Estimates for ideal, clean interfaces

ScAlN$_{2}$(010) [wurtzite (10-10)] grown on TeO$_{3}$(0001) / ML-estimated r2SCAN+rVV10 / work of separation 3.27 J/m²
ZrTe$_{5}$(010) grown on hexagonal CdS(10$\bar{1}$0) / ML-estimated r2SCAN+rVV10 (remark: this method failed a lab check: work of separation) / work of separation 0.27 J/m²
ScB$_{2}$(0001) grown on SmSI(0001) / ML-estimated r2SCAN+rVV10 (remark: this method failed a lab check: work of separation) / work of separation 0.98 J/m²
P-6m2 WN(0001) on Fd-3m MgAl2O4(111) / ML-estimated r2SCAN+rVV10 (remark: this method failed a lab check: work of separation) / work of separation 3.09 J/m²